Calculated results with some random noise added

formula & case & theory & neutral binding energy [eV] \\
\hline
silicon & N on Si's site next to interstitial F & approximate HSE06 & 2.48 \\